A fitted model's guesses for known or invented materials (not first-principles results).

Compound; Symmetry; Theory; Birefringence value (Δn) at λ = 589 nm
Cs6Ca2Yb4SnBi2Sb3; P1; ML-r²SCAN+rVV10 shifted to the HSE06 gap; 0.234
CuC10N3H9I2; C2; ML-r²SCAN+rVV10 shifted to the HSE06 gap; 0.44
SiSe2Cl; P21/c; ML-r²SCAN+rVV10 shifted to the HSE06 gap; 0.32
In2Ge3MoN8; R3c; ML-r²SCAN shifted to the HSE06 gap; 0.151
BaAgAuGeS4; C2; ML-r²SCAN+rVV10 shifted to the HSE06 gap; 0.221
Ca3Mg9H4Br2N6; R-3; ML-r²SCAN shifted to the HSE06 gap; 0.025
Na3GeSe3; C2/m; ML-r²SCAN+rVV10 shifted to the HSE06 gap; 0.103
Rb3HfF7; Cm; ML-r²SCAN shifted to the HSE06 gap; 0.0041
IrSiS; P21/c; an ML model of an independent-particle absorption spectrum (r²SCAN, shifted to HSE06's gap); 0.42
C13H15N3O2; P21/m; ML-r²SCAN+rVV10 shifted to the HSE06 gap; 0.46
Ba2SnTe3; P-1; ML-r²SCAN shifted to the HSE06 gap; 0.46
RbMnIrO6; C2; ML-r²SCAN+U shifted to the HSE06 gap; 1.20
Sr2RuF8; C2/m; ML-r²SCAN shifted to the HSE06 gap; 0.063
Cr(IO3)(SeO3); P3; ML-r²SCAN+U shifted to the HSE06 gap; 0.170
SrAgScSe3; Cmcm; ML-r²SCAN+rVV10 shifted to the HSE06 gap; 0.176
AgBrF6; P42/mcm; ML-r²SCAN shifted to the HSE06 gap; 0.090
Ba5Ti2Cr7O20; R3m; ML-r²SCAN+U shifted to the HSE06 gap; 0.154
C14H14ICrO4; P-1; ML-r²SCAN+rVV10 shifted to the HSE06 gap; 0.248
Cs3Na2HgH2I5; I-42m; ML-r²SCAN+rVV10 shifted to the HSE06 gap; 0.027
Li2InAlS4; I-4; ML-r²SCAN+rVV10 shifted to the HSE06 gap; 0.0156
Tl2SiGeTe4; I-42m; ML-r²SCAN+rVV10 shifted to the HSE06 gap; 0.64
RbNdBaS3; Cmcm; ML-r²SCAN+rVV10 shifted to the HSE06 gap; 0.106
SrIn2Se6; Cmc21; ML-r²SCAN+rVV10 shifted to the HSE06 gap; 0.55
Ca2CoCl6; P-31m; ML-r²SCAN+U+rVV10 shifted to the HSE06 gap; 0.042